# Machine-learning estimates for possibly hypothetical materials (not simulated directly)

Calculations on Sc73Si27 metallic glass with ML-r2SCAN meta-GGA (remark: a learned potential made the glass; the modulus is about 15% above a fully relaxed glass's) yield an elastic modulus of 82 GPa.
With ML-r2SCAN meta-GGA, we obtain for crystalline Pd3Hf/a-HfO2 (remark: a learned potential made the glass; this method failed a lab check) a WF_eff of 4.15 eV.
With ML-r2SCAN meta-GGA, we obtain for a-Y2O3-Nb2O5-Ga2O3-SiO2 (29.1 mol% SiO2, 23.9 mol% Nb2O5 and 17.9 mol% Ga2O3, balance Y2O3) (remark: a learned potential made the glass) a static relative permittivity of 15.3.
With ML-r2SCAN+rVV10, we obtain for a-Hf0.59Ta0.41O1.6N0.4 (remark: a learned potential made the glass) an elastic modulus of 144 GPa.
With ML-r2SCAN meta-GGA, we obtain for the (11-20) surface plane of HfSc7Ta7Mo2Pt14 [P3] a specific surface energy of 2.12 J m⁻².
Calculations on Be(0001) on Zr-ended CaZrO3(010) (orthorhombic perovskite structure) with ML-r2SCAN+rVV10 (remark: this method failed a lab check) yield a work of separation of 1.27 J m⁻².
Calculations on the As–Pd antisite pair in Pd6GeAs2 [P-62m] (charge: 0) with ML-r2SCAN meta-GGA yield an antisite pair formation energy (nearby sites) of 2.02 eV.
Calculations on amorphous Si72Y15Ta13 oxide with ML-r2SCAN meta-GGA (remark: a learned potential made the glass) yield a formation energy per atom (ΔE_f) of -3.03 eV per atom.
With ML-DD-RSH-CAM, we obtain for a Cr-for-Ga substitution in PrGd7Ga8O24 [Cm] (remark: further charges may be stable; 4f levels left out) a (+1/0) charge transition level above the VBM of 2.35 eV.
With ML-r2SCAN meta-GGA, we obtain for W2FeOs2C [P-6m2] a K_0 of 324 GPa.
With ML-r2SCAN+rVV10 with HSE06 band edges, we obtain for TiAl(101) on Si3N4(10−10) (β-silicon nitride structure) a Schottky barrier height for electrons of 3.07 eV.
With ML-r2SCAN+rVV10, we obtain for a-La2O3-Lu2O3-Al2O3-TiO2 (14.8 mol% TiO2, 12 mol% Lu2O3 and 8.3 mol% Al2O3, balance La2O3) (remark: a learned potential made the glass) a volumetric mass density of 6.25 g/cm³.
Calculations on SrMo5Se8 [P21/c] with ML-HSE06 hybrid DFT yield a high-frequency relative permittivity of 13.2.
With ML-r2SCAN with HSE06's shift, we obtain for a-Hf0.3Al0.25Zr0.23Mg0.22O1.05N0.41 (remark: a learned potential made the glass; this method failed a lab check) an estimated Tauc band gap of 3.82 eV.
Calculations on the (331) surface plane of L21 Co2AlMn with ML-r2SCAN meta-GGA yield a vacuum work function of 4.33 eV.
With ML-r2SCAN with HSE06 band edges, we obtain for a H interstitial in BiSbO4 [P2/c] (defect formation energy minimized over growth conditions) (remark: further charges may be stable) an E_form (E_F at midgap) of 0.10 eV.